Estimates for ideal, clean interfaces

{"formula": "hexagonal Re(0001)/A15 Nb₃Au(100)", "xc": "ML-estimated r2SCAN+rVV10", "work of separation (WoS) [J m-2]": 4.6}
{"formula": "tetragonal CdZnTe₂(112) [zincblende (110)]/cubic ZrO₂(110)", "xc": "ML-estimated r2SCAN+rVV10", "work of separation (WoS) [J m-2]": 0.8}
{"formula": "orthorhombic SrCaSi(100)/cubic BaZrO₃(100)", "xc": "ML-estimated r2SCAN+rVV10", "work of separation (WoS) [J m-2]": 1.6}
{"formula": "cubic Laves phase MgCu₂(111)/A15 Nb₃Te(111)", "xc": "ML-estimated r2SCAN+rVV10", "work of separation (WoS) [J m-2]": 3.2}
{"formula": "C2/m Nb6C5(021) on Im-3m Na(110)", "xc": "ML-estimated r2SCAN+rVV10", "work of separation (WoS) [J m-2]": 1.3}
{"formula": "cubic LaH₂(110)/face-centered cubic Pd(110)", "xc": "ML-estimated r2SCAN+rVV10", "work of separation (WoS) [J m-2]": 3.5}
{"formula": "I4/m Ti5Se4(110) on I4/m Ta4N5(100)", "xc": "ML-estimated r2SCAN+rVV10", "work of separation (WoS) [J m-2]": 1.9}
{"formula": "Ti(0001)/SrO(110)", "xc": "ML-estimated r2SCAN+rVV10", "remark": "this method failed a lab check: a work of adhesion's change between two substrates", "interfacial cleavage energy [J m-2]": 2.3}
{"formula": "hexagonal SrAgP(101̄4)/orthorhombic Te₂SO₇(010)", "xc": "ML-estimated r2SCAN+rVV10", "work of separation (WoS) [J m-2]": 1}
{"formula": "Fd-3m LiGa(100) on I41/amd Zr9S2(001)", "xc": "ML-estimated r2SCAN+rVV10", "work of separation (WoS) [J m-2]": 2.6}
{"formula": "face-centered cubic Pt(110)/trigonal SrZn₂P₂(101̄1)", "xc": "ML-estimated r2SCAN+rVV10", "remark": "this method failed a lab check: work of separation", "work of separation (WoS) [J m-2]": 2.8}
{"formula": "fluorite-type PtIn₂(111)/hexagonal Nb₂GaC(0001)", "xc": "ML-estimated r2SCAN+rVV10", "work of separation (WoS) [J m-2]": 3}
{"formula": "cubic CoSi(110)/cubic Fe(100)", "xc": "ML-estimated r2SCAN+rVV10", "work of separation (WoS) [J m-2]": 3.9}
{"formula": "hexagonal Ru(0001)/t-HfO₂(101)", "xc": "ML-estimated r2SCAN+rVV10", "remark": "this method failed a lab check: work of separation", "work of separation (WoS) [J m-2]": 1.6}
{"formula": "cubic YZn(110)/cubic NdSe(100)", "xc": "ML-estimated r2SCAN+rVV10", "work of separation (WoS) [J m-2]": 1.3}
{"formula": "orthorhombic Ru₄Si₃(001)/tetragonal BaTiO₃(100)", "xc": "ML-estimated r2SCAN+rVV10", "remark": "this method failed a lab check: work of separation", "work of separation (WoS) [J m-2]": 1.9}
{"formula": "monoclinic Ni₃Sn₄(001)/tetragonal BaHfN₂(001)", "xc": "ML-estimated r2SCAN+rVV10", "remark": "this method failed a lab check: work of separation", "work of separation (WoS) [J m-2]": 0.9}
{"formula": "hexagonal Hf(101̄0)/rhombohedral RbLuS₂(101̄1)", "xc": "ML-estimated r2SCAN+rVV10", "remark": "this method failed a lab check: work of separation", "work of separation (WoS) [J m-2]": 1.1}
{"formula": "I41md TaAs(103) on Fm-3m TiC(100)", "xc": "ML-estimated r2SCAN+rVV10", "work of separation (WoS) [J m-2]": 1.3}
{"formula": "hexagonal LiO(101̄2)/orthorhombic Ca₂Sn(100)", "xc": "ML-estimated r2SCAN+rVV10", "work of separation (WoS) [J m-2]": 2.7}
{"formula": "Nb(110)/CaO(001)", "xc": "ML-estimated r2SCAN+rVV10", "remark": "this method failed a lab check: a work of adhesion's change between two substrates", "interfacial cleavage energy [J m-2]": 1.1}
{"formula": "tetragonal ZrAl₃(001)/hexagonal Ho(101̄0)", "xc": "ML-estimated r2SCAN+rVV10", "work of separation (WoS) [J m-2]": 2.9}
{"formula": "Pnma LaRhO3(100) on P-4m2 InGaSb2(100) [zincblende (110)]", "xc": "ML-estimated r2SCAN+rVV10", "work of separation (WoS) [J m-2]": 1.6}
{"formula": "tetragonal Ti₂N(110)/orthorhombic ScGe(010)", "xc": "ML-estimated r2SCAN+rVV10", "work of separation (WoS) [J m-2]": 2.5}
{"formula": "hexagonal La₁₀Si₈O₃(101̄0)/cubic HfN(100)", "xc": "ML-estimated r2SCAN+rVV10", "work of separation (WoS) [J m-2]": 1.6}
{"formula": "orthorhombic Ba₂ZnAs₂(010)/cubic RuSi(100)", "xc": "ML-estimated r2SCAN+rVV10", "work of separation (WoS) [J m-2]": 1.9}
{"formula": "NaCl-type ThP(100)/cubic PtP₂(100)", "xc": "ML-estimated r2SCAN+rVV10", "remark": "this method failed a lab check: work of separation", "work of separation (WoS) [J m-2]": 2.3}
{"formula": "face-centered cubic Al(111)/cubic Co₂MnSi(211)", "xc": "ML-estimated r2SCAN+rVV10", "work of separation (WoS) [J m-2]": 3.4}
{"formula": "D0a Cu₃Al(001)/cubic ScAl₃(100)", "xc": "ML-estimated r2SCAN+rVV10", "work of separation (WoS) [J m-2]": 2.8}
{"formula": "tetragonal CuAl₂(110)/hexagonal WS₂(0001)", "xc": "ML-estimated r2SCAN+rVV10", "remark": "this method failed a lab check: work of separation", "work of separation (WoS) [J m-2]": 0.5}
{"formula": "rhombohedral Sb(0001)/orthorhombic BiTi₈O₇(010)", "xc": "ML-estimated r2SCAN+rVV10", "work of separation (WoS) [J m-2]": 0.9}
{"formula": "Fm-3m Th(111) on F-43m NiMnSb(100)", "xc": "ML-estimated r2SCAN+rVV10", "work of separation (WoS) [J m-2]": 3.1}